Estimates from a network trained on simulations for real and hypothetical materials (not first-principles results).

ML-r2SCAN run on PbZrO₃ (space group P4/n) finished: shear elastic modulus = 34.2 GPa
ML-r2SCAN, quasi-harmonic to first order run on GaSn2As (space group P3m1) finished: αV/3 at room temperature (r2SCAN) = 6.7 ppm/°C
ML-r2SCAN run on La₂Mo₃O₁₂ (space group C2/c) finished: ΔHf = -2.73 eV/atom
ML-r2SCAN run on Sn (space group I41/amd), dilute Ni solute finished: solution enthalpy referenced to the pure solute element = 0.56 eV
ML-r2SCAN, quasi-harmonic to first order run on MnCoAs₂ (space group Pmn2₁) finished: αV/3 at room temperature (r2SCAN) = 15.0 ppm/°C
ML-r2SCAN run on MnTa on amorphous HfO2 (remark: a learned potential made the glass; this method failed a lab check) finished: EWF = 3.82 eV
an ML model of a dielectric-dependent hybrid + spin-orbit coupling run on PbSnₓTi₁₋ₓO₃ (x = 0.5)/LaScO₃ heterojunction on a (001) KNbO₃ substrate (remark: this method failed a lab check) finished: band offset CBM(second layer) − CBM(first layer) = 2.27 eV
ML-r2SCAN+rVV10 with HSE06 band edges run on YBiSe3 (space group P21/m), Br on Se's site, in the growth that favours it most (remark: further charges may be stable) finished: formation energy with the Fermi level at midgap = 0.19 eV
ML-HSE06 + spin-orbit coupling run on InₓGa₁₋ₓP (x = 0.5)/Al₀.₆₂₅Ga₀.₃₇₅As₀.₄₃₇₅Sb₀.₅₆₂₅ heterojunction on a (001) In₀.₇₅Al₀.₂₅As substrate (remark: this method failed a lab check) finished: band offset VBM(first layer) − VBM(second layer) = -0.31 eV
ML-r2SCAN+rVV10 run on trigonal CaCd₂Sb₂(0001)/monoclinic La₂Si₂O₇(011) interface (remark: this method failed a lab check) finished: work of separation (WoS) = 0.80 J/m^2
ML-r2SCAN+rVV10 with HSE06 band edges run on hexagonal Hf(0001)/orthorhombic Sr₂Si(100) stack (remark: this method failed a lab check) finished: n-type barrier height = 0.10 eV
ML-r2SCAN+rVV10 with HSE06 band edges run on P63/mmc C(0001) on F-43m AlSb(100) (remark: this method failed a lab check) finished: n-type barrier height = 1.04 eV
ML-r2SCAN+rVV10 run on CuPd(110) on MoB2(10−14) (rhombohedral MoB2 structure) (remark: this method failed a lab check) finished: interfacial cleavage energy = 3.50 J/m^2
ML-HSE06 run on KHg(HF₂)F₄ (space group C2/m) finished: predicted energy band gap = 2.45 eV
ML-r2SCAN+rVV10 run on non-crystalline 36.2P₂O₅–17.7In₂O₃–29.2SnO₂–16.9WO₃ (mol%) (remark: a learned potential made the glass) finished: tensile modulus = 63 GPa
ML-r2SCAN, quasi-harmonic to first order run on La4YSc (space group Cmmm) finished: αV/3 at room temperature (r2SCAN) = 11.7 ppm/°C